A machine-learned model estimated all of the following values to approximate the stated functional; they are not calculations or measurements. Some random noise has been added.

Result for the amorphous Ta0.6Si0.4O2.3/Si (001) heterointerface hosting a single Au interstitial (remark: an idealized interface; a learned potential made the glass), ML-predicted r²SCAN level, interface segregation energy: about -1.1 eV.
Property: best-site segregation energy (interface minus semiconductor interior); system: interstitial Ti at the PtAl2 (relaxed from COD 9009032)/Si (110) interface (remark: an idealized interface); ML-predicted r²SCAN value: about -2.4 eV.
For S on a host lattice site in the interfacial region of Pt3Ga (relaxed from COD 1523390)/Si (001) (remark: an idealized interface), ML-predicted r²SCAN gives the segregation energy as about -2.1 eV.
The ML-predicted HSE functional places the capture energy (drop in energy on adding one neutral interstitial to the neutral cluster) for the defect in Si made by adding an interstitial Na atom to a single BV defect at about 3.0 eV.
Entry for a vacancy–silver defect pair (VSi–AgSi) in beta-Si$_3$N$_4$: ML-predicted HSE binding energy of the complex (isolated defects minus complex) for neutral pair from neutral constituents = 3.6 eV.
Checked the ML-predicted r²SCAN best-site segregation energy (interface minus semiconductor interior) for Lu3Si5 on Ge (001) with interstitial Na at the interface (remark: an idealized interface) and got about -1.10 eV.
As for a defect pair of an Y dopant on a Ti site and a S dopant on an O site in tetragonal strontium titanate, the E_bind (neutral pair from neutral constituents, positive = bound) with ML-predicted HSE comes out at 0.2 eV.
ML-predicted r²SCAN puts the segregation energy (negative when the best interface site is more stable than a site inside the semiconductor) for the Cr_i defect at the interface of Pt2Si on Si (111) (remark: an idealized interface) at -1.7 eV.
Here the association energy for neutral defects (energy released on pairing) for Na on Ge's site next to interstitial vanadium in diamond-cubic Ge (Fd-3m) is given by ML-predicted HSE as 2.5 eV.
The ML-predicted r²SCAN prediction for the relaxed interfacial work of separation of Sn (100) bonded to Ti-ended Ti3SiC2 (0001) with O at 10.3 atoms per nm² in between (remark: not checked against measurements) is 0.34 J m⁻².
The ML-predicted HSE trapping energy (energy released when the neutral cluster binds one more neutral interstitial) for the defect in diamond-cubic Ge (Fd-3m) made by adding a single Na interstitial to the dopant-decorated vacancy Al3V is about 0.8 eV.
If ML-predicted HSE is used for a defect pair of a Cu-for-Zr substitution and a Sb-for-Zr substitution (CuZr–SbZr) in zircon-type ZrSiO4, the resulting binding energy (positive if they attract) (between neutral defects) is 4.6 eV.
